Predictions of a model fitted to DFT for materials that may not exist (not simulated directly)

formula	space group	functional	predicted band gap [eV]
tetragonal VAgCl4	I-4	ML-hybrid DFT (HSE06)	2.5
tetragonal CaBa2H2O2	I4/mmm	ML-GW (G0W0 from r²SCAN)	4.8
Rb5TaS4F2	Amm2	ML-hybrid DFT (HSE06)	3.9
tetragonal Pt4ZnS5	I-4m2	ML-hybrid DFT (HSE06)	1.7
trigonal Y2MgS3	P-3m1	ML-hybrid DFT (HSE06)	0.0
triclinic C11SF24	P1	ML-hybrid DFT (HSE06)	5.2
trigonal OsSrO3	P3m1	ML-hybrid DFT (HSE06)	0.3
rhombohedral Sn11PtS24	R-3	ML-HSE06+D3	1.9
monoclinic SnTiSe4	Cm	ML-hybrid DFT (HSE06)	0.2
orthorhombic ThK2F6	Immm	ML-hybrid DFT (HSE06)	9.0
monoclinic ScBrCl2	C2/m	ML-hybrid DFT (HSE06)	4.5
monoclinic Sr2GeSe4	P2_1	ML-hybrid DFT (HSE06)	2.6